Surrogate-model predictions

| formula | symmetry | system | functional | remark | result |
|---|---|---|---|---|---|
| monoclinic HfO2 | - | nearest-neighbor pair of O replacing a Hf atom and B at a Hf site | ML-predicted HSE06 | shallow levels aren't counted | transition level for +1/0 relative to the VBM 1.3 eV |
| CaF2 | Fm-3m | complex of a Zr_Ca substitution and interstitial K | estimated HSE06 | - | binding energy at E_F = the conduction band's bottom 1.53 eV |
| AlAs | - | N_As–V_As pair in the +1 charge state, zinc-blende | ML-predicted r2SCAN | - | migration barrier 2.67 eV |
| ZrO2 | P21/c | B migration by the interstitial mechanism, monoclinic, charge -1 | estimated r2SCAN | - | migration enthalpy 1.72 eV |
| bixbyite Y2O3 | - | complex of Mo on the Y site and interstitial H | ML-estimated HSE06 | shallow levels aren't counted | transition level above valence band (+2/0) 3.12 eV |
| rutile SnO2 | - | single Ca atom replacing Sn paired with Si on the Sn sublattice at nearest-neighbour distance | ML-estimated HSE06 | - | complex binding energy for total charge 0 1.09 eV |
| beta-Ga2O3 | - | nearest-neighbour configuration of an interstitial Cr atom and an extra Mn atom between lattice sites | ML-estimated HSE06 | shallow levels aren't counted | depth of the +5/+4 level below the CBM 3.16 eV |
| α-Al2O3 | - | Li at a site normally held by Al and substitutional Ge on the Al site on neighbouring sites | ML-predicted HSE06 | - | neutral complex dissociation energy 5.53 eV |
| silicon | - | extra Li atom between lattice sites and N at an interstitial site on neighbouring sites | estimated HSE06 | - | reaction energy gain for Li_i(+1) + N_i(0) → Li_i–N_i(+1) 0.68 eV |
| β-Si3N4 | - | complex of a single Si vacancy and a single K interstitial at nearest-neighbour separation | ML-HSE06 | - | energy gain upon v_Si(-2) + K_i(+1) → v_Si–K_i(-1) 3.28 eV |
| 4H-SiC | P63mc | nearest-neighbor pair of a H interstitial and N substituting for Si | ML-estimated HSE06 | - | pair binding energy (N_Si(+1) + H_i(-1) → N_Si–H_i(0)) 2.37 eV |
| InP | - | mobile interstitial Te carrying total charge +2, zinc-blende | ML-predicted r2SCAN | - | kinetic barrier to long-range diffusion 1.23 eV |